amorphous Ti45Zr40Ta15 | ML-r2SCAN meta-GGA (remark: a learned potential made the glass) | density 7.12 g/cm3
trigonal AlFSe (P3m1, #156) | ML-HSE06 hybrid DFT | predicted band gap 3.96 eV
beryllium telluride (110)/ZrIr₃ interface | ML-r2SCAN with HSE06 band edges (remark: this method failed a lab check) | n-type Schottky barrier 1.69 eV
orthorhombic FeIr₂Mg₄O₁₀ (Cmc2₁, #36) | ML-r2SCAN+U | E_f -1.98 eV atom⁻¹
monoclinic BrH₃NaO₃Rb₃ (P2₁/m, #11) | ML-r2SCAN meta-GGA (remark: without LO-TO splitting) | highest-frequency Γ mode without LO–TO splitting 3572 1/cm
rhombohedral BiCaGa₂O₆ (R3, #146) | ML-HSE06 hybrid DFT | clamped-ion dielectric permittivity ε(∞) 4.81
ZrGa2 on GaN(10-10) | ML-r2SCAN with HSE06 band edges (remark: this method failed a lab check) | n-type Schottky barrier 0.71 eV
boron phosphide (001)/Hf₃Rh₅ interface | ML-r2SCAN meta-GGA | interface energy E_int 1.23 J/m^2
trigonal CaGe₃Sn (P3̄m1, #164) | ML-r2SCAN meta-GGA | predicted band gap 0.00 eV
triclinic Ag₂S₃SiTeZn (P1, #1) | ML-r2SCAN meta-GGA | static dielectric constant κ 9.6
amorphous Ti–Co–Zr–B alloy (60 at.% Ti, 13 at.% Co, 6 at.% Zr and 21 at.% B) | ML-r2SCAN meta-GGA (remark: a learned potential made the glass; the modulus is about 15% above a fully relaxed glass's) | Young's modulus 130 GPa
cubic Ba₂O₆SbTm (Fm3̄m, #225), (111) surface, from the bulk band edges | ML-r2SCAN meta-GGA (remark: 4f levels left out) | IP 3.35 eV
triclinic BaHfMn₂O₉Ti₂ (P1, #1), neutral missing O atom, under oxygen-rich conditions | ML-r2SCAN meta-GGA | formation energy E_f 5.62 eV
monoclinic AlB₂O₆Ti (C2/c, #15) | ML-r2SCAN+U | predicted band gap 1.97 eV
Sr2Mg4GaMoRh2 (Pmm2) | ML-r2SCAN meta-GGA | K0 51.1 GPa
C4H8BF4N5 (P-1), at 300 K | ML-r2SCAN meta-GGA | isotopically pure lattice thermal conductivity 1.75 W m⁻¹ K⁻¹
Fm-3m LaMg3(100) on Fddd Ag2SO4(011) | ML-r2SCAN+rVV10 with HSE06 band edges (remark: this method failed a lab check) | n-type Schottky barrier 0.34 eV
trigonal AuC₂Fe₂Sc₄Sn (P3̄m1, #164) | ML-r2SCAN meta-GGA | predicted band gap 0.00 eV
trigonal AlGaMnSiTe₆ (P3m1, #156) | ML-r2SCAN meta-GGA | elastic shear modulus 12.2 GPa
β-Al₁.₅In₀.₂₅Ga₀.₂₅O₃/β-AlₓIn₁₋ₓGaO₃ (x = 0.75) interface, pseudomorphic on β-Al₀.₇₅Ga₁.₂₅O₃(2̄01) | an ML model of a dielectric-dependent hybrid + spin-orbit coupling (remark: this method failed a lab check) | VBM of β-Al₁.₅In₀.₂₅Ga₀.₂₅O₃ relative to β-Al₀.₇₅In₀.₂₅GaO₃ -0.23 eV
rhombohedral CTa₂ (R3̄m, #166), (0001) surface | ML-r2SCAN meta-GGA | electron work function 4.95 eV
orthorhombic Co₂MnY₂ (Cmce, #64) | ML-r2SCAN meta-GGA | predicted band gap 0.00 eV
Ba2Mg3O5 (Pmmm) | ML-r2SCAN meta-GGA | static dielectric constant κ 16.0
tetragonal molybdenum dioxide (100) on top of cubic barium telluride (100) | ML-r2SCAN+rVV10 (remark: this method failed a lab check) | work per unit area to separate the interface into two free surfaces 0.65 J/m^2